Rough figures, taken from calculations and perturbed at random

approximate r2SCAN meta-GGA run on SiC (carborundum) in F4̄3m, #216, Mn diffusing interstitially, 3C, q=+1 (remark: At the highest saddle the closed shell isn't the lowest electronic state; If the spin changes on the way, to 4 unpaired electrons, the barrier in r2SCAN could be as low as 2.45 eV; If the spin changes on the way, to 4 unpaired electrons, the barrier in HSE06 could be as low as 2.24 eV; If the spin changes on the way, to 2 unpaired electrons, the barrier in r2SCAN in the smaller cell could be as low as 3.25 eV) finished: 3D migration barrier = 3.65 eV